# Learned estimates of DFT results for real and hypothetical materials (not calculations)

[ML-r²SCAN+rVV10] Sc5SiTe5 [C2/m]: D(E_F) = 0.27 per eV per atom
[ML-r²SCAN] Ni2SnAu [P4/mmm]: D(E_F) = 0.55 per eV per atom
[ML-r²SCAN+rVV10] Y2GeS [R-3m]: resistivity–mean free path product along the best axis = 48 ×10⁻¹⁶ Ω m²
[ML-r²SCAN] AlNd2NbO6 [P21/c]: zero-point vibrational energy = 64 meV/atom
[ML-r²SCAN shifted to the HSE06 gap] Li3Ag(NbO3)4 [Amm2]: long-wavelength Δn = 0.05
[ML-r²SCAN+U+rVV10 shifted to the HSE06 gap] LiAgFeCl5 [C2/c]: birefringence at a wavelength of 589 nm = 0.14
[ML-r²SCAN] CaAg2GeF8 [P2/m]: ionic dielectric constant = 5
[ML-HSE06] Si8O5(PO4)2 [C2/m]: estimated E_g^dir (with SOC) = 4.9 eV